Estimates for ideal, clean interfaces

## C2/m CuAl (10-1) covered by P63/mmc Co (10-10)
estimated r²SCAN+rVV10 results
work of separation: 3.92 J/m²

## R3m InSe (0001) covered by Pnma Ru4Si3 (001)
estimated r²SCAN+rVV10 results
remark: this method failed a lab check: work of separation
work of separation: 0.74 J/m²

## P21/c TaON(100) on Fm-3m BaSe(100)
estimated r²SCAN+rVV10 results
work of separation: 0.55 J/m²

## R-3m Cs2O (0001) covered by Pmmn Cu3Sn (100)
estimated r²SCAN+rVV10 results
remark: this method failed a lab check: work of separation
work of separation: 0.5 J/m²

## R-3m Bi2Te2S (0001) covered by P-3m1 MgCl2 (0001)
estimated r²SCAN+rVV10 results
work of separation: 0.18 J/m²

## Fm-3m NaCl (110) covered by Fd-3m LaPt2 (110)
estimated r²SCAN+rVV10 results
remark: this method failed a lab check: work of separation
work of separation: 0.93 J/m²

## Fm-3m ScB12(100) on C2/c BiVO4(010)
estimated r²SCAN+rVV10 results
remark: this method failed a lab check: work of separation
work of separation: 1.92 J/m²

## I4/mmm MoSi2(110) on Pca21 CoAsS(010)
estimated r²SCAN+rVV10 results
remark: this method failed a lab check: work of separation
work of separation: 1.83 J/m²

## Fm-3m CaO (100) covered by I4/mcm Zr2Si (101)
estimated r²SCAN+rVV10 results
remark: this method failed a lab check: work of separation
work of separation: 1.37 J/m²

## P42/mnm RuO2 (110) covered by P6/mmm LaGa2 (10-12)
estimated r²SCAN+rVV10 results
work of separation: 3.08 J/m²

## P6222 TaGe2 (0001) covered by Ibam V6Si5 (110)
estimated r²SCAN+rVV10 results
work of separation: 3.49 J/m²

## P-3m1 ZrS2 (0001) covered by P42/nmc HfO2 (101)
estimated r²SCAN+rVV10 results
work of separation: 0.49 J/m²

## R-3c Ga2O3 (10-11) covered by P63/mmc Mg (10-10)
estimated r²SCAN+rVV10 results
remark: this method failed a lab check: work of separation
work of separation: 2.43 J/m²

## P63/mmc Sr (10-11) covered by Fm-3m La (111)
estimated r²SCAN+rVV10 results
work of separation: 1.1 J/m²

## Pm-3m SrZrO3 (100) covered by P-6m2 NbN (10-12)
estimated r²SCAN+rVV10 results
remark: this method failed a lab check: work of separation
work of separation: 3.11 J/m²

## P4/mmm NbRu (111) covered by P-6m2 TaN (10-10)
estimated r²SCAN+rVV10 results
work of separation: 3.79 J/m²

## Fm-3m Ag (100) covered by Pnma IrGe (001)
estimated r²SCAN+rVV10 results
work of separation: 2.18 J/m²

## I4/m Nb21S8(100) on I4/mmm WSi2(101)
estimated r²SCAN+rVV10 results
work of separation: 3.46 J/m²

## Pa-3 CoS2(100) on Pnma GdScO3(100)
estimated r²SCAN+rVV10 results
remark: this method failed a lab check: work of separation
work of separation: 0.99 J/m²

## P63/mmc InSe (0001) covered by Pm-3n Mo3Ga (111)
estimated r²SCAN+rVV10 results
remark: this method failed a lab check: work of separation
work of separation: 1.52 J/m²

## P-6m2 ZrTe (10-10) covered by P6/mmm MgB2 (10-11)
estimated r²SCAN+rVV10 results
work of separation: 0.71 J/m²

## P4/mmm MnPt (001) covered by P6422 TaSi2 (0001)
estimated r²SCAN+rVV10 results
work of separation: 4.01 J/m²

## I4/mcm Ir3Si(001) on Pm-3m YbIn(110)
estimated r²SCAN+rVV10 results
work of separation: 3.69 J/m²

## P6/mmm VB2 (10-11) covered by Im-3m Cr (111)
estimated r²SCAN+rVV10 results
work of separation: 3.94 J/m²